Estimates for ideal, clean interfaces

Crystal & Theory & Ideal work of separation [J m-2] \\
\hline
Pm-3n Mo3Si(111) on P63/mmc Hf2S(0001) & ML-r2SCAN+rVV10 & 4.78 \\